Hf2Pd3 (space group Pmmm) / ML-DFT (r2SCAN) (remark: probably metallic, and in good metals electrons carry most of the heat) / κ_L,min: 0.68 W/mK